Calculated results with some random noise added

formula; space group; case; theory; remark; result
argutite (germanium dioxide); -; arsenic-arsenic pair (As_Ge–As_Ge); approximate HSE06; -; association energy for (As_Ge-As_Ge)²⁺ formed from As_Ge⁺ + As_Ge⁺ (energy cost of separating the pair) -0.27 eV
alpha-alumina; R3̄c; zinc-nitrogen pair (Zn_Al–N_O); approximate HSE06; N_O–Zn_Al(+4) may not be converged; association energy for (N_O-Zn_Al)⁴⁺ formed from N_O³⁺ + Zn_Al⁺ (energy cost of separating the pair) 1.98 eV
monoclinic zirconia; -; chlorine-aluminum pair (Cl_O–Al_Zr); approximate HSE06; -; association energy for Fermi energy at mid-gap (energy cost of separating the pair) 1.75 eV
alpha-quartz SiO2; P3221; C on O's site next to F on O's site; approximate HSE06; C_O–F_O(0) has rearranged away from the named sites; association energy for (C_O-F_O)⁰ formed from C_O⁻ + F_O⁺ (energy cost of separating the pair) 4.03 eV
HfO2; Pca21; Si on Hf's site next to interstitial O; approximate HSE06; some electrons of Si_Hf–O_i(-4) may be the host's own; association energy for (Si_Hf-Oᵢ)⁴⁻ formed from Si_Hf²⁻ + Oᵢ²⁻ (energy cost of separating the pair) 0.21 eV
cubic boron arsenide; -; hydrogen-silicon pair (Hᵢ–Si_As); approximate HSE06; -; association energy for neutral defects (energy cost of separating the pair) 2.12 eV
cubic aluminum arsenide; -; vacancy-tellurium pair (V_Al–Te_As); approximate HSE06; v_Al can rearrange into a lower defect; association energy for neutral defects (energy cost of separating the pair) 2.51 eV
zinc-blende CdTe; F-43m; Ag on Cd's site next to interstitial H; approximate HSE06; -; association energy for (Ag_Cd-Hᵢ)⁰ formed from Ag_Cd⁻ + Hᵢ⁺ (energy cost of separating the pair) 0.38 eV
β-gallium oxide; -; magnesium-carbon pair (Mg_Ga–C_O); approximate HSE06; -; association energy for Fermi energy at the conduction band edge (energy cost of separating the pair) -1.75 eV
wurtzite aluminum nitride; P6₃mc; magnesium-lithium pair (Mg_Al–Li_Al); approximate HSE06; -; association energy for (Li_Al-Mg_Al)⁰ formed from Li_Al⁰ + Mg_Al⁰ (energy cost of separating the pair) 0.55 eV
anatase TiO2; I41/amd; vacancy of O next to a vacancy of Ti; approximate HSE06; the host may rearrange around v_Ti(0); association energy for Fermi energy at mid-gap (energy cost of separating the pair) 1.29 eV
rutile SnO2; P42/mnm; F on O's site next to In on Sn's site; approximate HSE06; -; association energy for (F_O-In_Sn)⁺ formed from F_O⁺ + In_Sn⁰ (energy cost of separating the pair) 0.28 eV
InGaZnO4; P2/m; Al on Ga's site next to interstitial F, an ordered alloy; approximate HSE06; "Al_Ga–F_i can rearrange into a lower defect; F_i can rearrange into a lower defect"; association energy for (Al_Ga-Fᵢ)⁰ formed from Al_Ga⁰ + Fᵢ⁰ (energy cost of separating the pair) 0.15 eV
bixbyite indium oxide; -; silicon-carbon pair (Si_In–C_O); approximate HSE06; C_O–Si_In(+3) has rearranged away from the named sites; association energy for (C_O-Si_In)³⁺ formed from C_O²⁺ + Si_In⁺ (energy cost of separating the pair) 1.53 eV
diamond cubic silicon; -; gallium-gallium pair (Ga_Si–Ga_Si); approximate HSE06; -; association energy for (Ga_Si-Ga_Si)²⁻ formed from Ga_Si⁻ + Ga_Si⁻ (energy cost of separating the pair) -0.59 eV
ordered Hf₀.₅Zr₀.₅O₂; Pc; yttrium-gallium pair (Y_Hf–Ga_Hf), ordered alloy structure; approximate HSE06; "some electrons of Ga_Hf–Y_Hf(-4) may be the host's own; the host may rearrange around Ga_Hf–Y_Hf(-4); some electrons of Ga_Hf(-3) may be the host's own; the host may rearrange around Ga_Hf(-3)"; association energy for (Ga_Hf-Y_Hf)⁴⁻ formed from Ga_Hf³⁻ + Y_Hf⁻ (energy cost of separating the pair) -0.27 eV